Machine-learning estimates, not calculations

{"formula": "Ta2O5 (100) on top of Bi2O3 (010)", "xc": "surrogate r2SCAN+rVV10", "interface separation energy [J/m2]": 0.65}
{"formula": "Im-3m V(111) on Pm-3m LaAlO3(110)", "xc": "surrogate r2SCAN+rVV10", "remark": "this method failed a lab check: work of separation", "interface separation energy [J/m2]": 2.25}
{"formula": "Pa (101) on top of Ti6Ge5 (110)", "xc": "surrogate r2SCAN+rVV10", "interface separation energy [J/m2]": 3.49}
{"formula": "TiN (100) on top of SmRh (110)", "xc": "surrogate r2SCAN+rVV10", "interface separation energy [J/m2]": 1.99}
{"formula": "Pm-3m Pd3Sn(100) on P-3m1 Co2AlSi2(01-11)", "xc": "surrogate r2SCAN+rVV10", "interface separation energy [J/m2]": 3.61}
{"formula": "IrO2 (110) on top of NbIr3 (100)", "xc": "surrogate r2SCAN+rVV10", "interface separation energy [J/m2]": 4.03}
{"formula": "P63/mcm Hf5Si3(10-10) on I-42d CuGaS2(110)", "xc": "surrogate r2SCAN+rVV10", "remark": "this method failed a lab check: work of separation", "interface separation energy [J/m2]": 2.79}
{"formula": "P3112 V6C5(0001) on Pnma SrCO3(100)", "xc": "surrogate r2SCAN+rVV10", "remark": "this method failed a lab check: work of separation", "interface separation energy [J/m2]": 1.08}
{"formula": "P63/mcm Zr5Al3C(0001) on Fm-3m Na2S(111)", "xc": "surrogate r2SCAN+rVV10", "remark": "this method failed a lab check: work of separation", "interface separation energy [J/m2]": 1.41}
{"formula": "NbP (001) on top of YH2 (111)", "xc": "surrogate r2SCAN+rVV10", "interface separation energy [J/m2]": 2.91}
{"formula": "Ta2Ni (110) on top of LiGa (111)", "xc": "surrogate r2SCAN+rVV10", "interface separation energy [J/m2]": 2.95}
{"formula": "AuZn (100) on top of Nb4N5 (001)", "xc": "surrogate r2SCAN+rVV10", "interface separation energy [J/m2]": 2.35}
{"formula": "I4/m Nb4N5(001) on Pm-3m Ca3SnO(100)", "xc": "surrogate r2SCAN+rVV10", "remark": "this method failed a lab check: work of separation", "interface separation energy [J/m2]": 1.46}
{"formula": "Cu (111) on a rock salt-type ScN (001) substrate", "xc": "surrogate r2SCAN+rVV10", "remark": "this method failed its lab check", "work of interfacial separation per unit area [J/m2]": 1.56}
{"formula": "F-43m TiCoSb(100) on Pm-3m CsAu(110)", "xc": "surrogate r2SCAN+rVV10", "interface separation energy [J/m2]": 1.07}
{"formula": "LaCuO2 (01-12) on top of SrTiO3 (100)", "xc": "surrogate r2SCAN+rVV10", "interface separation energy [J/m2]": 1.62}
{"formula": "LiPb (10-11) on top of Zr3GeO8 (001)", "xc": "surrogate r2SCAN+rVV10", "remark": "this method failed a lab check: work of separation", "interface separation energy [J/m2]": 1.51}
{"formula": "Pm-3m ScRh3(111) on P63/mmc Tm(0001)", "xc": "surrogate r2SCAN+rVV10", "interface separation energy [J/m2]": 4.01}
{"formula": "Ir (001) on a spinel-type ZnAl2O4 (001) substrate", "xc": "surrogate r2SCAN+rVV10", "remark": "this method failed a lab check: a work of adhesion's change between two substrates", "work of interfacial separation per unit area [J/m2]": 1.24}
{"formula": "R-3m Bi2Te3(0001) on F-43m BeTe(111)A", "xc": "surrogate r2SCAN+rVV10", "interface separation energy [J/m2]": 0.66}
{"formula": "Pm-3m PrCd(100) on Fd-3m Ge(100)", "xc": "surrogate r2SCAN+rVV10", "remark": "this method failed a lab check: work of separation", "interface separation energy [J/m2]": 2.92}
{"formula": "LaH2 (110) on top of ThO2 (111)", "xc": "surrogate r2SCAN+rVV10", "remark": "this method failed a lab check: work of separation", "interface separation energy [J/m2]": 0.78}
{"formula": "Mo (110) on a CrB-type YSi (111) substrate", "xc": "surrogate r2SCAN+rVV10", "remark": "this method has passed no lab check, and failed one on pairs that react", "work of interfacial separation per unit area [J/m2]": 3.25}
{"formula": "Pm-3m CsCl(100) on Pnma YCuS2(100)", "xc": "surrogate r2SCAN+rVV10", "interface separation energy [J/m2]": 0.76}